Neural-network predictions for materials that may not exist (not first-principles results).

- rock-salt NdN(100)/orthorhombic Bi2GeO5(100) stack: ML-r2SCAN+rVV10 with HSE06 band edges (remark: 4f levels left out) valence band discontinuity ΔEv (positive if higher in NdN) 2.2 eV
- Fm-3m PbS(100) on R-3 CaPtF6(11-20): ML-r2SCAN+rVV10 with HSE06 band edges valence band discontinuity ΔEv (positive if higher in PbS) 3.8 eV